ML estimates:

ML-HSE06 hybrid DFT run on BeY2(P2O7)2 (P-1) finished: electronic permittivity = 2.60
ML-r2SCAN and r2SCAN+rVV10 run on triclinic C14H18N12O8Zn (P-1) finished: electronic permittivity = 2.80
ML-r2SCAN and r2SCAN+rVV10 run on hexagonal Ba5As3H (P6_3/mcm) finished: electronic permittivity = 8.7
ML-r2SCAN and r2SCAN+rVV10 run on RaSnF4 (P4/nmm) finished: electronic permittivity = 3.05
ML-r2SCAN meta-GGA run on monoclinic CuBeGaSeS2 (Cc) finished: electronic permittivity by r2SCAN = 6.90
ML-r2SCAN meta-GGA run on tetragonal Ba2Na4Ca3Po2Br2Cl8 (P4/nmm) finished: electronic permittivity by r2SCAN = 3.43
ML-HSE06 hybrid DFT run on HgBr (Pm-3m) finished: electronic permittivity = 5.46
ML-r2SCAN meta-GGA run on cubic Mg8Te7S (F-43m) finished: electronic permittivity by r2SCAN = 4.83
ML-r2SCAN meta-GGA run on triclinic Ca4ZnCuO6 (P-1) finished: electronic permittivity by r2SCAN = 4.33
ML-HSE06 hybrid DFT run on tetragonal La2Tl2WO7 (I4/mmm) finished: electronic permittivity = 4.60
ML-HSE06 hybrid DFT run on triclinic MgGaInTeSe3 (P1) finished: electronic permittivity = 6.17
ML-HSE06 hybrid DFT run on Ca4Al6O12S (C2) finished: electronic permittivity = 2.63
ML-r2SCAN+U+rVV10 and HSE06 run on K3LiMnCl6 (Pbca) finished: electronic permittivity = 2.59
ML-HSE06 hybrid DFT run on Sr3Zn2O5 (Ccce) finished: electronic permittivity = 3.68
ML-r2SCAN meta-GGA run on rhombohedral PbAl2O(BO3)2 (R32) finished: electronic permittivity = 2.77
ML-r2SCAN meta-GGA run on monoclinic KInSn4Se2S6 (P2_1/c) finished: electronic permittivity by r2SCAN = 7.46
ML-HSE06 hybrid DFT run on tetragonal Ni2ScNbO6 (P4/nmm) finished: electronic permittivity = 4.86
ML-r2SCAN meta-GGA run on cubic bismuth telluride (Fd-3) finished: electronic permittivity by r2SCAN = 21.7
ML-r2SCANh run on LaBiS3 (P21/m) finished: electronic permittivity = 8.5
ML-HSE06 hybrid DFT run on monoclinic HfPO4 (P2/c) finished: electronic permittivity = 3.46
ML-r2SCAN meta-GGA run on monoclinic ZnCa2AlN3 (P2_1/c) finished: electronic permittivity = 5.43
ML-HSE06 hybrid DFT run on orthorhombic CaSi2O5 (Pbam) finished: electronic permittivity = 3.10
ML-HSE06 hybrid DFT run on Ca2TiO4 (Pbca) finished: electronic permittivity = 4.19
ML-r2SCAN meta-GGA run on NaMg3Si2N5 (C2/c) finished: electronic permittivity by r2SCAN = 4.03
ML-r2SCAN meta-GGA run on FeSb3O6(PO4)2 (C2) finished: electronic permittivity by r2SCAN = 3.43
ML-HSE06 hybrid DFT run on trigonal Y4Lu2Se3O6 (P-3m1) finished: electronic permittivity = 5.05
ML-HSE06 hybrid DFT run on hexagonal NaAg(BO2)2 (P6_3) finished: electronic permittivity = 3.03
ML-r2SCANh run on orthorhombic TbTiTaN4 (Pbca) finished: electronic permittivity = 10.0
ML-r2SCAN and r2SCAN+rVV10 run on hexagonal BiIn2O3F3 (P6_3mc) finished: electronic permittivity = 3.71
ML-HSE06 hybrid DFT run on Ni2FeO2(BO3) (Pbam) finished: electronic permittivity = 4.47
ML-r2SCAN and HSE06 run on Tl4In2Sn3F24 (C2/m) finished: electronic permittivity = 2.47
ML-HSE06 hybrid DFT run on orthorhombic Mg2FeGeF10 (Pmn2_1) finished: electronic permittivity = 2.06